Machine-learning estimates, not calculations

We ran ML-predicted HSE06 on P on the Si sublattice and Sn on the Si sublattice on neighbouring sites in 4H-SiC and found that its binding energy (positive if they attract) (between neutral defects) is 0.03 eV.
We ran estimated HSE06 on the C_i-N_i complex in hexagonal GaN and found that its complex binding energy with E_F at the conduction band's bottom is 1.79 eV.
When the As-on-Hf substitution with the Be-on-Hf substitution as its nearest neighbour in monoclinic HfO2 is calculated with ML-estimated HSE06, the binding energy for E_F pinned at the host's own trapped hole's level is 0.11 eV.
We ran ML-HSE06 on a vacant Ge site and interstitial Be on neighbouring sites in quartz-type GeO2 and found that its charge-conserving binding energy for v_Ge(-1) + Be_i(+2) → v_Ge–Be_i(+1) is 3.84 eV.